MgCu2(111) on BaS(100), fit 2
functional: ML-r2SCAN+rVV10
remark: this method failed a lab check
W_sep: 0.88 J/m2

Ba2HfS4(001) on Cu2O(110), fit 2
functional: ML-r2SCAN+rVV10
remark: this method failed a lab check
W_sep: 1.23 J/m2

InN(10-10) on TiPtGe(110)
functional: ML-r2SCAN+rVV10
remark: this method failed a lab check
W_sep: 2.71 J/m2

MgAu(110) on BaAgP(0001)
functional: ML-r2SCAN+rVV10
remark: this method failed a lab check
W_sep: 0.77 J/m2

Ag2F(10-10) on MgS(100)
functional: ML-r2SCAN+rVV10
remark: this method failed a lab check
W_sep: 1.26 J/m2

TaVO5(101) on Li3P(10-11), fit 3
functional: ML-r2SCAN+rVV10
remark: this method failed a lab check
W_sep: 1.37 J/m2

Pnma Fe3C(110) on P-6m2 WC(10-10)
functional: ML-r2SCAN+rVV10
remark: this method failed a lab check
W_sep: 4.80 J/m2

BaPd(010) on Cs(110)
functional: ML-r2SCAN+rVV10
remark: this method failed a lab check
W_sep: 0.31 J/m2

P-31m SrSb2O6(11-20) on I4/mmm Pt2Si(101)
functional: ML-r2SCAN+rVV10
remark: this method failed a lab check
W_sep: 1.40 J/m2

In(101) on Cu2CdGeSe4(001)
functional: ML-r2SCAN+rVV10
remark: this method failed a lab check
W_sep: 0.70 J/m2

SrF2(110) on Ni3Sn4(001)
functional: ML-r2SCAN+rVV10
remark: this method failed a lab check
W_sep: 0.58 J/m2

MoB(001) on ZnGa2O4(110)
functional: ML-r2SCAN+rVV10
remark: this method failed a lab check
W_sep: 1.59 J/m2

Pd4S(100) on AlWO4(20-1)
functional: ML-r2SCAN+rVV10
remark: this method failed a lab check
W_sep: 1.26 J/m2

Pt2Te3(0001) on Hf2Si(211)
functional: ML-r2SCAN+rVV10
remark: this method failed a lab check
W_sep: 1.56 J/m2

Pnma Sb2Se3(100) on Fm-3m SrO(100)
functional: ML-r2SCAN+rVV10
remark: this method failed a lab check
W_sep: 0.33 J/m2

TiAl3(101) on PbSe(111)
functional: ML-r2SCAN+rVV10
remark: this method failed a lab check
W_sep: 1.56 J/m2

TlF(100) on Sb2S3(100)
functional: ML-r2SCAN+rVV10
remark: this method failed a lab check
W_sep: 0.22 J/m2

Co2Si(001) on CoO(100)
functional: ML-r2SCAN+rVV10
remark: this method failed a lab check
W_sep: 2.03 J/m2

Ni3S2(10-11) on V2MoO8(010)
functional: ML-r2SCAN+rVV10
remark: this method failed a lab check
W_sep: 1.01 J/m2

SnO(001) on Cu(110), fit 4
functional: ML-r2SCAN+rVV10
remark: this method failed a lab check
W_sep: 1.38 J/m2

HgCdTe2(100) [zincblende (110)] on LaYO3(100)
functional: ML-r2SCAN+rVV10
remark: this method failed a lab check
W_sep: 0.70 J/m2

Pnma Cd2GeAs4(001) on I-42d CuGaS2(110)
functional: ML-r2SCAN+rVV10
remark: this method failed a lab check
W_sep: 0.57 J/m2

CdAs2(100) on Bi2SiO5(100)
functional: ML-r2SCAN+rVV10
remark: this method failed a lab check
W_sep: 0.89 J/m2

YGe(001) on CeO2(110), fit 2
functional: ML-r2SCAN+rVV10
remark: this method failed a lab check
W_sep: 2.10 J/m2

KNO3(11-20) on InPO4(010)
functional: ML-r2SCAN+rVV10
remark: this method failed a lab check
W_sep: 0.73 J/m2

Fm-3m LiF(100) on P42/nmc Zn3P2(001)
functional: ML-r2SCAN+rVV10
remark: this method failed a lab check
W_sep: 0.30 J/m2

Immm V3B4(001) on P-3m1 BaMg2Sb2(0001), fit 2
functional: ML-r2SCAN+rVV10
remark: this method failed a lab check
W_sep: 2.06 J/m2

GeSb2Te4(0001) on LaZn5(11-21)
functional: ML-r2SCAN+rVV10
remark: this method failed a lab check
W_sep: 1.01 J/m2

R-3m CuGaO2(01-12) on Fm-3m LaN(100)
functional: ML-r2SCAN+rVV10
remark: this method failed a lab check
W_sep: 1.14 J/m2

AgLaOS(001) on ScAuSn(110)
functional: ML-r2SCAN+rVV10
remark: this method failed a lab check
W_sep: 1.75 J/m2

BaAg2(011) on Be(10-10)
functional: ML-r2SCAN+rVV10
remark: this method failed a lab check
W_sep: 1.61 J/m2

Ccce AuSn4(001) on P-3m1 La2O2Se(01-11)
functional: ML-r2SCAN+rVV10
remark: this method failed a lab check
W_sep: 0.58 J/m2